Throughout this document, values are a machine-learned model's estimates of what the named functional would produce, not calculations or measurements. Some random noise has been added.

For Re_Si-V_Zr in zircon-type ZrSiO4, the pairing energy for neutral pair from neutral constituents (positive = bound) expected from surrogate HSE06 is about 5.17 eV.
Density functional theory with surrogate HSE06 puts the binding energy (positive if they attract) (between neutral defects) for the Sc(In)-Cr(In) complex in bixbyite indium sesquioxide (Ia-3) at 0.3 eV.
We consider a Zr–Si defect pair (Zr_{i}–Si_{Ca}) in CaF2 (calcium fluoride) (Fm-3m, No. 225), for which the surrogate HSE06 binding energy (positive if they attract) (between neutral defects) is 1.3 eV.
At the surrogate HSE06 level, the binding energy of the complex for neutral defects (> 0 is attractive) for a Na interstitial next to a Zn substitutional on Al in rhombohedral AlLaO3 (R-3c) is about 4.4 eV.
Based on surrogate HSE06, the neutral binding energy (referenced to the two isolated neutral defects, positive if pairing is favoured) for single-layer MoSe2 with the W adatom sitting right next to the Sb_Se substitutional defect is estimated at 1.42 eV.
The E_bind for neutral defects (positive if bound) that surrogate HSE06 assigns to N on As's site next to interstitial Li in zinc-blende AlAs (F-43m) is 0.76 eV.
Surrogate HSE06 | a complex of an O-on-N substitution and a Be-on-Si substitution (O(N)–Be(Si)) in β-silicon nitride | association energy for neutral pair from neutral constituents (energy cost of separating the pair) | about 5.65 eV
Note that the surrogate HSE06 binding energy (positive if they attract) (between neutral defects) for a Pd substitutional on B complexed with the Cu interstitial in cubic BAs (F-43m, no. 216) is about 1.2 eV.
With the surrogate HSE06 functional, the binding energy (positive if they attract) (between neutral defects) for the Fe_i-Zn_Ce associate in ceria (CeO2) works out to about 5.2 eV.
Modelling a single Mo adatom and Ni on the W sublattice on neighbouring sites in single-layer WS2 (remark: all defects neutral) with surrogate HSE06, one finds that the pairwise binding energy is 5.4 eV.
Applied to a Mn–H defect pair (Mn_Zn–H_S) in cubic zinc sulphide, surrogate HSE06 gives the binding energy of the complex (positive means attraction) for neutral defects as 2.2 eV.
The surrogate HSE06 functional places the Eb (energy cost of separating the pair) for neutral pair from neutral constituents for a native S interstitial next to Br on the S site (S_i–Br_S) in 2H-tungsten disulphide (P6_3/mmc, #194) at 0.36 eV.
In this work, the binding energy (positive if they attract) (between neutral defects) for a nearest-neighbor Re$_{\mathrm{Sc}}$–Ta$_{\mathrm{Sc}}$ pair in cubic Sc$_{2}$O$_{3}$ at the surrogate HSE06 level is -0.24 eV.
The binding energy E<sub>b</sub> (neutral defects, energy cost of separating the pair) for a complex of arsenic on the phosphorus site and a phosphorus-site vacancy in indium monophosphide, according to surrogate HSE06, is 0.3 eV.
